Rough figures, taken from calculations and perturbed at random

monoclinic HfO2 (space group P21/c), Ta at a site normally held by Hf as a nearest neighbour of the Si_Hf substitutional defect by approximate HSE06 => defect-pair binding energy for Si_Hf(-1) + Ta_Hf(0) → Si_Hf–Ta_Hf(-1) 0.01 eV
3C-SiC (space group F-43m), Al_Si-Al_Si pair by approximate HSE06 => association energy for Al_Si(-1) + Al_Si(-1) → Al_Si–Al_Si(-2) -0.47 eV
α-quartz SiO2, F_i-H_i pair by approximate HSE06 (remark: F_i can rearrange into a lower defect) => binding energy (Fermi level at the conduction band's bottom) -0.51 eV
rutile GeO2, vacancy on the O sublattice directly beside one N atom in place of a host O atom by approximate HSE06 => ε(+2/+1) above the valence band maximum 0.71 eV
alpha-Al2O3, Ca on Al's site next to Ge on Al's site by approximate HSE06 (remark: some electrons of Ca_Al–Ge_Al(-3) may be the host's own) => ε(-2/-3) measured down from the conduction band edge 0.1 eV
zinc-blende GaAs (space group F-43m), first-neighbour pair formed by Sn on the Ga sublattice and the S_As substitutional defect by approximate HSE06 => E_B (neutral) 1.16 eV
wurtzite GaN, F_i interstitial beside Cd at a Ga site by approximate HSE06 (remark: Cd_Ga–F_i can rearrange into a lower defect) => ε(-1/-2) above the valence band maximum 1.2 eV
bixbyite In2O3, nearest-neighbor pair of substitutional aluminum on the indium sublattice and aluminum replacing an indium atom by approximate HSE06 => binding energy of the neutral pair 0.53 eV
HfZrO4 (space group Pc), C on the O site paired with La replacing a Zr atom, an ordered alloy by approximate HSE06 (remark: the host may rearrange around C_O–La_Zr(+3); the host may rearrange around C_O(+4)) => defect-pair binding energy for C_O(+4) + La_Zr(-1) → C_O–La_Zr(+3) 0.89 eV
zinc-blende SiGe, B occupying one Ge site as a nearest neighbour of a vacant Ge site, an ordered alloy by approximate HSE06 (remark: B_Ge–v_Ge(-2) can rearrange into a lower defect; v_Ge(-1) can rearrange into a lower defect) => pair binding energy (B_Ge(-1) + v_Ge(-1) → B_Ge–v_Ge(-2)) -0.15 eV
beta-Si3N4 (space group P63/m), Ti-on-Si substitution as a nearest neighbour of the Si monovacancy by approximate HSE06 (remark: Ti_Si–v_Si(0) can rearrange into a lower defect; the host may rearrange around Ti_Si–v_Si(0); Ti_Si–v_Si can rearrange into a lower defect; v_Si can rearrange into a lower defect) => binding energy (positive if they attract) (Fermi level at the valence band's top) 0.77 eV
β-Ga2O3, Ti occupying one Ga site with S at a site normally held by O as its nearest neighbour by approximate HSE06 => binding energy (positive if they attract) (between neutral defects) 0.4 eV